According to ML-HSE06, BePu(VO4)2 (C2/m) has an estimated smallest same-k valence-to-conduction gap with SOC of 3.2 eV.

According to ML-HSE06, La2Gd3Al2Au3F30 (P-1, No. 2) has an estimated smallest same-k valence-to-conduction gap with SOC of 4.3 eV.

At the ML-HSE06 level, SrLa2Se4 (I-42d, No. 122) shows an estimated smallest same-k valence-to-conduction gap with SOC of 2.6 eV.

According to ML-HSE06, Ba2SnSe2S2 (Pmmm) has an estimated smallest same-k valence-to-conduction gap with SOC of 2.5 eV.

At the ML-HSE06 level, C14H13IF2O3 (P-1, No. 2) shows an estimated smallest same-k valence-to-conduction gap with SOC of 4.3 eV.

According to ML-r²SCAN+rVV10, Tl2ThBr6 (P2_1/c, No. 14) has an estimated smallest same-k valence-to-conduction gap with SOC of 3.8 eV.

At the ML-GW (G0W0@r²SCAN) level, Sb4Te3S3 (P2_1/m, No. 11) shows an estimated smallest same-k valence-to-conduction gap with SOC of 0.9 eV.

According to ML-HSE06, K8Ca2ZnOs2O15 (P-43m, No. 215) has an estimated smallest same-k valence-to-conduction gap with SOC of 1.7 eV.

At the ML-GW (G0W0@r²SCAN) level, BaInH5 (Pna21) shows an estimated smallest same-k valence-to-conduction gap with SOC of 4.6 eV.

According to ML-HSE06, Ba4Ge2Br15Cl9 (Ibam) has an estimated smallest same-k valence-to-conduction gap with SOC of 2.7 eV.

According to ML-HSE06, K3Rb4Lu3Tl2Cl18 (F-43m, No. 216) has an estimated smallest same-k valence-to-conduction gap with SOC of 5.2 eV.

At the ML-HSE06 level, GdPaSi2O8 (I-4m2, No. 119) shows an estimated smallest same-k valence-to-conduction gap with SOC of 4.8 eV.

At the ML-HSE06 level, Sr2PaP3 (C2/m, No. 12) shows an estimated smallest same-k valence-to-conduction gap with SOC of 1.6 eV.

According to ML-HSE06, Cs2ClF (P4/nmm, No. 129) has an estimated smallest same-k valence-to-conduction gap with SOC of 6.3 eV.

According to ML-HSE06, Na3BiO3 (P-1, No. 2) has an estimated smallest same-k valence-to-conduction gap with SOC of 3.7 eV.

According to ML-r2SCAN, LaPtSbO6 (P312, No. 149) has an estimated smallest same-k valence-to-conduction gap with SOC of 2.7 eV.

At the ML-r2SCAN level, Na4Pa2TaNbO12 (P-1, No. 2) shows an estimated smallest same-k valence-to-conduction gap with SOC of 3.1 eV.

At the ML-HSE06 level, K2SrPuO4 (P2/m, No. 10) shows an estimated smallest same-k valence-to-conduction gap with SOC of 3.2 eV.

According to ML-GW (G0W0@r²SCAN), Al4Ga6As5P5 (P2_1/c, No. 14) has an estimated smallest same-k valence-to-conduction gap with SOC of 2.1 eV.

According to ML-HSE06, CsBiSnTe3 (P2_1/m, No. 11) has an estimated smallest same-k valence-to-conduction gap with SOC of 0.9 eV.

According to ML-GW (G0W0@r²SCAN), Fr2In2Se3S (C2, No. 5) has an estimated smallest same-k valence-to-conduction gap with SOC of 3.3 eV.

At the ML-HSE06 level, AgAuGe4S4O12F12 (C2/c, No. 15) shows an estimated smallest same-k valence-to-conduction gap with SOC of 3.3 eV.

According to ML-HSE06, Cs6Se2O (Cm, No. 8) has an estimated smallest same-k valence-to-conduction gap with SOC of 2.6 eV.

According to ML-r2SCAN, Sr2PtO4 (Pbam) has an estimated smallest same-k valence-to-conduction gap with SOC of 1.3 eV.